# Approximate values from a learned model for known or invented materials (not simulated directly)

ML-r2SCAN with HSE06 band edges run on monoclinic CdCu₂GeS₂Te₂ (No. 5), Sm atom occupying a Cd lattice site, in the growth that favours it most (remark: further charges may be stable) finished: defect formation energy with EF halfway between the VBM and CBM = 1.7 eV
ML-r2SCAN with HSE06 band edges run on monoclinic O₂PrRb (No. 14), C atom occupying an O lattice site, in the growth that favours it most (remark: further charges may be stable) finished: defect formation energy with EF halfway between the VBM and CBM = 3.6 eV
ML-r2SCAN+rVV10 with HSE06 band edges run on YSc2In3Se6 (C2/m), Ru on Sc's site, in the growth that favours it most (remark: further charges may be stable) finished: defect formation energy with EF halfway between the VBM and CBM = 1.0 eV
ML-r2SCAN+rVV10 with HSE06 band edges run on Sb2Te3 (C2/m), N on Sb's site, in the growth that favours it most (remark: further charges may be stable) finished: defect formation energy with EF halfway between the VBM and CBM = 2.7 eV
ML-r2SCAN+rVV10 with HSE06 band edges run on rhombohedral K₄S₈ScY₃ (No. 166), Y antisite on the K site, in the growth that favours it most (remark: further charges may be stable) finished: defect formation energy with EF halfway between the VBM and CBM = -1.2 eV
ML-r2SCAN+rVV10 with HSE06 band edges run on monoclinic HgMg₃₀Se₃₁Zn (No. 6), Mg antisite on the Hg site, in the growth that favours it most (remark: further charges may be stable) finished: defect formation energy with EF halfway between the VBM and CBM = 0.0 eV
ML-r2SCAN with HSE06 band edges run on orthorhombic LaO₉Ta₃ (No. 62), Pr atom occupying a La lattice site, in the growth that favours it most (remark: further charges may be stable) finished: defect formation energy with EF halfway between the VBM and CBM = 0.0 eV
ML-r2SCAN+rVV10 with HSE06 band edges run on monoclinic Ga₁₈Ni₈PtS₃₆ (No. 12), Mg atom occupying a Ga lattice site, in the growth that favours it most (remark: further charges may be stable) finished: defect formation energy with EF halfway between the VBM and CBM = 0.1 eV